Estimates, from a fitted model

# ML-estimated thermal conductivity κ [W/(cm K)]; ML-estimated volume per atom [Å³ per atom]; ML-estimated melting temperature [K]; ML-estimated heat of formation [eV atom⁻¹]
Sr2Si11N16 is 0.088, 11.57, 2109, -1.29
CsY0.91Gd0.09F4 is 0.0162, 18.66, 1168, -3.99
TlCoTe2 is 0.0198, 25.5, 978, -0.24
SmSn12Fe4 is 0.077, 20.8, 1056, -0.14
Cr2LiAgO4 is 0.0416, 10.52, 1901, -1.99
CeOBiSe2 is 0.0082, 23.7, 1462, -1.80
K1.2Br0.05Bi7.25Pb3.5Se15 is 0.0064, 28.8, 1050, -0.44
Ca2Ge2Cd3P6 is 0.0214, 22.1, 1203, -0.50
YSe3 is 0.085, 24.4, 1333, -1.37
K2MgH4Te2O10 is 0.0149, 11.93, 948, -1.56
Ru0.05Nb3.95C2.68 is 0.241, 12.63, 2891, -0.65
V2Ge3Te7 is 0.0109, 26.1, 929, -0.31
Cu3S4Se is 0.089, 17.96, 879, -0.19
Mg0.1Zn0.9Se is 0.053, 23.0, 1609, -0.92
TiTlS is 0.0438, 19.68, 1377, -0.91
Sr6SeS5 is 0.055, 27.7, 2362, -2.44